Estimated by a model fitted to DFT

[estimated r²SCAN+rVV10] Re(0001) in contact with V-terminated V3Si(111) (remark: this method has passed no lab check, and failed one on pairs that react): interface separation energy = 5.16 J m-2
[estimated r²SCAN+rVV10] CuPN2(101) [I-42d] covered by TaN(11-20) [P-62m] (remark: this method failed a lab check: work of separation): work of separation per unit area = 1.45 J m-2
[estimated r²SCAN+rVV10] Pm-3m LaB6(111) on Pm-3m ScPd3(111): work of separation per unit area = 3.51 J m-2
[estimated r²SCAN+rVV10] CuPd(110) on N-ended TaN(10−12) (tungsten carbide structure) (remark: this method has passed no lab check, and failed one on pairs that react): interface separation energy = 2.14 J m-2
[estimated r²SCAN+rVV10] MgBr2(0001) [P-3m1] covered by ScSi(001) [Cmcm] (remark: this method failed a lab check: work of separation): work of separation per unit area = 0.31 J m-2
[estimated r²SCAN+rVV10] Nb5N6(10-10) [P63/mcm] covered by Yb(100) [Fm-3m]: work of separation per unit area = 3.21 J m-2
[estimated r²SCAN+rVV10] Sb2Se3(100) [Pnma] covered by In(001) [I4/mmm] (remark: this method failed a lab check: work of separation): work of separation per unit area = 0.37 J m-2
[estimated r²SCAN+rVV10] I4/mmm Ba2ZrO4(110) on Cmc21 Si2N2O(100): work of separation per unit area = 3.18 J m-2
[estimated r²SCAN+rVV10] HfSi(210) [Pnma] covered by Au(110) [Fm-3m]: work of separation per unit area = 2.6 J m-2
[estimated r²SCAN+rVV10] BaF2(111) [Fm-3m] covered by TiB2(10-11) [P6/mmm] (remark: this method failed a lab check: work of separation): work of separation per unit area = 0.85 J m-2
[estimated r²SCAN+rVV10] Be(0001) in contact with ReB2(11−20) (remark: this method has passed no lab check, and failed one on pairs that react): interface separation energy = 4.33 J m-2
[estimated r²SCAN+rVV10] Cu2HgSiTe4(001) [I-42m] covered by BaZnO2(01-12) [P3121]: work of separation per unit area = 0.93 J m-2